Machine-learning estimates, not calculations

CaF2 (Fm-3m), Se at a site normally held by F with Se substituting for F as its nearest neighbour; ML-HSE06; fixed-charge binding energy (q = +1) 2.63 eV
β-Ga2O3 (C2/m), Al_Ga substitution next to a W_Ga substitution; surrogate HSE06; stabilization energy of the pair in Al_Ga(0) + W_Ga(0) → Al_Ga–W_Ga(0) -0.04 eV
rutile SnO2 (P42/mnm), first-neighbour pair formed by one Be atom in an interstitial position and an extra H atom between lattice sites; ML-HSE06; binding energy of the complex formed via Be_i(+2) + H_i(+1) → Be_i–H_i(+3) -0.62 eV
monoclinic ZrO2 (P21/c), Ga substituting for Zr as a nearest neighbour of an extra K atom between lattice sites; estimated HSE06; E_B (neutral) 5.22 eV